{"formula": "Pd(Zn) alloy at 650 K", "xc": "ML-r2SCAN", "free energy of segregation to grain boundaries [eV]": -0.11}
{"formula": "Ge in Cu at 900 K", "xc": "ML-r2SCAN", "free energy of segregation to grain boundaries [eV]": -0.37}
{"formula": "Tc dissolved in Co (hcp) at 600 K", "xc": "ML-r2SCAN", "free energy of segregation to grain boundaries [eV]": -0.22}
{"formula": "Mo(As) alloy at 500 K", "xc": "ML-r2SCAN", "free energy of segregation to grain boundaries [eV]": -1.27}
{"formula": "Al(Mg) alloy at 900 K", "xc": "ML-r2SCAN", "free energy of segregation to grain boundaries [eV]": -0.31}
{"formula": "Ga in Ag at 450 K", "xc": "ML-r2SCAN", "free energy of segregation to grain boundaries [eV]": -0.19}
{"formula": "Ni(La) alloy at 450 K", "xc": "ML-r2SCAN", "free energy of segregation to grain boundaries [eV]": -2.20}
{"formula": "F in Cu at 450 K", "xc": "ML-r2SCAN", "free energy of segregation to grain boundaries [eV]": -0.99}
{"formula": "I in Rh at 850 K", "xc": "ML-r2SCAN", "free energy of segregation to grain boundaries [eV]": -1.28}
{"formula": "P in hcp Co at 500 K", "xc": "ML-r2SCAN", "free energy of segregation to grain boundaries [eV]": -0.82}
{"formula": "Ta(F) alloy at 850 K", "xc": "ML-r2SCAN", "free energy of segregation to grain boundaries [eV]": -1.37}
{"formula": "solid solution of chlorine in aluminum at a temperature of 700 K", "xc": "ML-r2SCAN", "free energy of segregation to grain boundaries [eV]": -1.40}
{"formula": "Pd(Ge) alloy at 900 K", "xc": "ML-r2SCAN", "free energy of segregation to grain boundaries [eV]": -0.58}
{"formula": "Mo(F) alloy at 550 K", "xc": "ML-r2SCAN", "free energy of segregation to grain boundaries [eV]": -2.70}
{"formula": "Al(B) alloy at 900 K", "xc": "ML-r2SCAN", "free energy of segregation to grain boundaries [eV]": -0.75}
{"formula": "Cu(Mg) alloy at 650 K", "xc": "ML-r2SCAN", "free energy of segregation to grain boundaries [eV]": -0.46}